Q: What does ML-r2SCAN+SOC give for RbBa2PaS5 (space group Immm)?
A: The spin-splitting coefficient α for conduction electrons is 0.0000 eV Å.

Task: estimate the ML-r2SCAN+SOC result for Ra2CaCl6 (space group Immm).
Answer: spin-splitting coefficient α for conduction electrons 0.0000 eV Å

Task: estimate the ML-r2SCAN+SOC result for RbCsTeF6 (space group P3).
Answer: spin-splitting coefficient α for conduction electrons 0.2363 eV Å

Task: estimate the ML-r2SCAN+SOC result for KBeGaI4 (space group P21/m).
Answer: spin-splitting coefficient α for conduction electrons 0.0000 eV Å

Q: What does ML-r2SCAN+SOC give for orthorhombic Rb₃AlAs₂ (space group Ibam)?
A: The spin-splitting coefficient α for conduction electrons is 0.0000 eV Å.

Q: What does ML-r2SCAN+SOC give for tetragonal BeCdSn₂As₄ (space group I4̄2m)?
A: The spin-splitting coefficient α for conduction electrons is 0.2325 eV Å.

Q: What does ML-r2SCAN+SOC give for monoclinic Fr₂Cd₂O₂S (space group C2/m)?
A: The spin-splitting coefficient α for conduction electrons is 0.0000 eV Å.

Q: What does ML-r2SCAN+SOC give for monoclinic Sc₂CoAlO₆ (space group P2₁/c)?
A: The spin-splitting coefficient α for conduction electrons is 0.0000 eV Å.

Task: estimate the ML-r2SCAN+SOC result for Tl2BiF5 (space group Pnma).
Answer: spin-splitting coefficient α for conduction electrons 0.0000 eV Å

Q: What does ML-r2SCAN+SOC give for C12H8ClF3N2O3 (space group P-1)?
A: The spin-splitting coefficient α for conduction electrons is 0.0000 eV Å.

Q: What does ML-r2SCAN+SOC give for monoclinic Rb₄CeNpI₁₆ (space group C2)?
A: The spin-splitting coefficient α for conduction electrons is 0.1337 eV Å.

Task: estimate the ML-r2SCAN+SOC result for Li3Ti3V2AsO15 (space group Pm).
Answer: spin-splitting coefficient α for conduction electrons 0.0344 eV Å